Estimates, from a fitted model

Columns: ML-estimated forbidden gap [eV]; ML-estimated Debye temperature [K]; ML-estimated bulk modulus [GPa]; ML-estimated static relative permittivity
Ba1.97Sm0.03ZnAs2 1.01 215 40.9 19.1
Cd0.2Zn0.8Ir2S4 1.40 290 125 12.0
Gd2Rb2Sb2Se9 1.37 167 25.4 17.0
IrNiBi2O6 0.71 286 123 25.7
Ge0.2Te0.28Pb0.8Se0.72 0.33 170 41.7 179
AgY3Sb2Te2 0.46 220 51 18.1
NbK3Se4 2.52 156 17.1 8.4
Ag2CdSnTe4 0.70 156 38.5 12.0
InC8BrO8 3.51 231 14.4 3.92
NaSiAsSe 2.19 216 31.4 12.6
Bi3Pr6Se6BrO25 3.52 290 68 18.9
Ti3Tb2Rb2O10 3.35 451 117 55
TlKSe2 1.70 153 20.8 11.5
BOBr0.4Cl0.6 6.42 215 11.3 3.61
YI2.4O0.6 [No. 148] 3.28 133 18.9 8.0
YF1.83Cl0.05 1.85 375 71 9.5